Surrogate-model predictions

With estimated HSE06, we obtain for the Ni_Hf substitutional defect paired with Y on the Hf sublattice at nearest-neighbour distance in polar orthorhombic HfO2 (remark: shallow levels aren't counted) a location of ε(+2/+1) above the valence band edge of 0.32 eV.